{"compound": "BL YSbBr", "method": "ML-r²SCAN+rVV10", "remark": "this method failed a lab check", "work of adhesion [J m-2]": 0.253}
{"compound": "bilayer SrSe", "method": "ML-r²SCAN+rVV10", "remark": "this method failed a lab check", "work of adhesion [J m-2]": 0.301}
{"compound": "BL WAg₂S₄", "method": "ML-r²SCAN+rVV10", "remark": "this method failed a lab check", "work of adhesion [J m-2]": 0.235}
{"compound": "BL V₂GeTe₄", "method": "ML-r²SCAN+rVV10", "remark": "this method failed a lab check", "work of adhesion [J m-2]": 0.321}